Rough figures, taken from calculations and perturbed at random.

Density functional theory with approximate HSE06 + spin-orbit coupling puts the hole barrier from the first layer into the second for the interface of GaAs1−xPx (x = 0.875) with AlP (substrate: Al0.625Ga0.375P(001)) at 0.95 eV.
Method: approximate HSE06 + spin-orbit coupling; property: hole barrier from the first layer into the second; structure: the interface of InxGa1−xSb (x = 0.75) with InxAl1−xSb (x = 0.9375) (substrate: In0.9375Al0.0625Sb(001)) (remark: a layer has next to no gap); value: about 0.0 eV.
Estimated hole barrier from the first layer into the second for the interface of LaAlxY1−xO3 (x = 0.5) with KxAg1−xSbO3 (x = 0.5) (substrate: PbTi0.75Ge0.25O3(001)) (approximate dielectric-dependent hybrid + spin-orbit coupling): -0.7 eV.
Going by approximate HSE06 + spin-orbit coupling, the hole barrier from the first layer into the second for Zn0.875Cd0.125S/Hg0.125Zn0.875S on Hg0.125Zn0.875S(001) should be 0.1 eV.
Using approximate dielectric-dependent hybrid + spin-orbit coupling, we find that the hole barrier from the first layer into the second for the interface of β-Al0.5In0.25Ga1.25O3 with β-(AlxGa1−x)2O3 (x = 0.25) (substrate: β-Ga2O3(010)) (remark: this method failed a lab check: barrier for holes) is 0.1 eV.
According to approximate HSE06 + spin-orbit coupling, the hole barrier from the first layer into the second for the interface of InAs1−xPx (x = 0.1875) with GaAs1−xSbx (x = 0.75) (substrate: GaAs0.25Sb0.75(001)) equals about -0.66 eV.
If approximate HSE06 + spin-orbit coupling is used for the interface of Ge with Si1−xSnx (x = 0.09375) (substrate: Si0.25Ge0.75(110)), the resulting hole barrier from the first layer into the second is 0.51 eV.
Going by approximate HSE06 + spin-orbit coupling, the hole barrier from the first layer into the second for InAs/InAs0.4375P0.5625 on GaSb(001) should be 0.15 eV.
At the approximate HSE06 + spin-orbit coupling level, the hole barrier from the first layer into the second for the interface of ZnSe with ZnS1−xSex (x = 0.5625) (substrate: ZnSe(001)) is about 0.37 eV.
In the approximate HSE06 + spin-orbit coupling description of the interface of InAs with InxGa1−xSb (x = 0.3125) (substrate: AlAs0.0625Sb0.9375(110)), the hole barrier from the first layer into the second is -0.6 eV.
We consider the interface of InAs1−xPx (x = 0.125) with InP (substrate: GaP0.3125Sb0.6875(001)), for which the approximate HSE06 + spin-orbit coupling hole barrier from the first layer into the second is about 0.7 eV.
For the hole barrier from the first layer into the second of the interface of Hg0.3125Cd0.125Mg0.5625S0.4375Se0.5625 with GaAs1−xSbx (x = 0.625) (substrate: InP(110)), approximate HSE06 + spin-orbit coupling yields -1.78 eV.
Applied to GaAs0.5625Sb0.4375/GaP0.3125Sb0.6875 on InP(001), approximate HSE06 + spin-orbit coupling gives the hole barrier from the first layer into the second as -0.07 eV.
